In place of calculations or measurements, all entries below give a machine-learned model's estimate of what the named method would yield. Some random noise has been added.

Result for an interface holding 0.33 ML of Ti between Ag (111) and TeO2 (101) (paratellurite type) (remark: this method failed a lab check: a work of adhesion's change between two substrates), ML-predicted r²SCAN+rVV10 level, separation energy per unit area (after relaxation, impurity kept on the side that minimizes the energy): 0.54 J/m².
Our ML-predicted r²SCAN+rVV10 estimate of the separation energy per unit area (after relaxation, impurity kept on the side that minimizes the energy) for TiB (210) (FeB type) covered first with O at a dose of 1.0e15 cm^-2 and then with Mg (0001) (remark: this method has passed no lab check, and failed one on pairs that react) is 1.3 J/m².
In this work, the relaxed work of separation for Ru (0001) on MoO2 (100) (tugarinovite type) with a sheet density of 3.7e14 C atoms per cm² trapped beneath the film (remark: not checked against measurements) at the ML-predicted r2SCAN meta-GGA level is about 1.0 J/m².
For Ag (111) deposited over an amount of N equivalent to 2/3 ML on Ti-terminated Ti2SC (0001) (211 MAX type) (remark: this method has passed no lab check, and failed one on pairs that react), ML-predicted r²SCAN+rVV10 gives the relaxed separation energy per unit area as 1.1 J/m².
